# Approximate values from a learned model for materials that may not exist (not simulated directly)

C<sub>22</sub>H<sub>12</sub>N<sub>6</sub>NiS<sub>4</sub> [P-1]
functional: ML-HSE06 hybrid DFT
estimated E<sub>g</sub> (direct): 1.64 eV

MgV<sub>2</sub>As<sub>2</sub>O<sub>8</sub>F<sub>2</sub> [P1]
functional: ML-r2SCAN+U and HSE06
ω<sub>LO</sub>,max: 997 cm-1